Estimated by a model fitted to DFT

formula  method  remark  work of separation W_sep [J/m2]
MgAl2O4(111) [Fd-3m]/ZnAl2O4(111) [Fd-3m] interface  ML-predicted r2SCAN+rVV10  -  6.03
LiTl(110) [Pm-3m]/BiGaO3(100) [Pcca] interface  ML-predicted r2SCAN+rVV10  this method failed a lab check: work of separation  1.36
Ag(111) [Fm-3m]/Pt2Si(101) [I4/mmm] interface  ML-predicted r2SCAN+rVV10  -  2.29
Sr2PdO3(001) [Immm]/Ag2O3(110) [Fdd2] interface  ML-predicted r2SCAN+rVV10  -  2.16